ML estimates for possibly hypothetical materials (not first-principles results).

According to ML-r2SCAN+rVV10, Ti4O5(001)/ditungsten carbide (101) (remark: this method failed a lab check) has a work of separation of 3.47 J/m².
At the ML-r2SCAN+rVV10 level, calcium manganite (010)/Ir2Si(100) (remark: this method failed a lab check) shows a work of separation of 3.62 J/m².